Estimated by a model fitted to DFT

Q: What does estimated r²SCAN+rVV10 give for Pnma TiSi(001)/P4/mbm Hf$_3$Si$_2$(110)?
A: The work of separation is 3.72 J/m².

Q: What does estimated r²SCAN+rVV10 give for Pm-3m LiTl(110) on Ima2 Sr2In2O5(100) (remark: this method failed a lab check: work of separation)?
A: The work of separation is 2.31 J/m².

Task: estimate the estimated r²SCAN+rVV10 result for Pm$\bar{3}$m BaMoO$_3$(111)/I4$_1$/amd BaCu$_2$O$_2$(100) (remark: this method failed a lab check: work of separation).
Answer: work of separation 1.61 J/m²

Task: estimate the estimated r²SCAN+rVV10 result for the interface between Ta(110) and Li$_2$O(110) (remark: this method failed a lab check: a work of adhesion's change between two substrates).
Answer: work of separation 2.05 J/m²

Q: What does estimated r²SCAN+rVV10 give for Cmcm FeAl$_6$(111)/Pnma TiSi(001)?
A: The work of separation is 2.44 J/m².

Q: What does estimated r²SCAN+rVV10 give for P$\bar{6}$m2 WC(11$\bar{2}$0)/Im$\bar{3}$m K(111)?
A: The work of separation is 1.24 J/m².

Q: What does estimated r²SCAN+rVV10 give for P6/mmm MgB$_2$(0001)/R$\bar{3}$m TlBiTe$_2$(0001) (remark: this method failed a lab check: work of separation)?
A: The work of separation is 0.7 J/m².

Task: estimate the estimated r²SCAN+rVV10 result for Pm$\bar{3}$m LaB$_6$(111)/P$\bar{6}$m2 GaSe(0001) (remark: this method failed a lab check: work of separation).
Answer: work of separation 0.34 J/m²